Surrogate-model predictions for possibly hypothetical materials (not simulated directly):

Task: estimate the ML-HSE result for a Pd₂OI₂(001) slab (space group I4₁/amd, #141) (from the bulk band edges).
Answer: ionization energy 6.28 eV

Q: What does ML-r²SCAN+rVV10 with HSE06 band edges give for the iridium ditelluride/1L-PtTe₂ contact (remark: this method failed a lab check)?
A: The electron barrier is 0.74 eV.